The numbers that follow are not calculations or measurements: all are machine-learned estimates of what the specified method would give. Some random noise has been added.

Using surrogate DFT (r2SCAN), we find that the segregation energy (best interface site versus semiconductor bulk, negative values favour pile-up) for the antimony-on-Ge substitution sitting between the Er5Si3 film and the Ge(100) surface (remark: an idealized interface) is about -1.4 eV.
Surrogate hybrid DFT (HSE06) predicts the binding energy (positive if they attract) (between neutral defects) for substitutional calcium complexed with substitutional silicon (Ca(Ge)–Si(Ge)) in germanium (Ge) to be 0.4 eV.
Result for the Pt(001)/orthorhombic perovskite-structured NaTaO3(120) interface with hydrogen at 10.9 atoms per nm² (remark: not checked against measurements), surrogate DFT (r2SCAN) level, relaxed separation work (lower of the values for leaving the impurity on the film or on the substrate): 0.2 J/m^2.
The surrogate DFT (r2SCAN) functional places the relaxed separation energy per unit area for Os(0001) in contact with B-type pentoxide-structured Nb2O5(111) across an interface containing manganese impurities at 4.0e14 cm⁻² (remark: not checked against measurements) at 1.7 J/m^2.
If you need the segregation energy (negative when the best interface site is more stable than a site inside the semiconductor) for phosphorus substituting for Ge at the Ge(100) face beneath a layer of Sb (arsenic type) (remark: an idealized interface), surrogate DFT (r2SCAN) gives -0.84 eV.
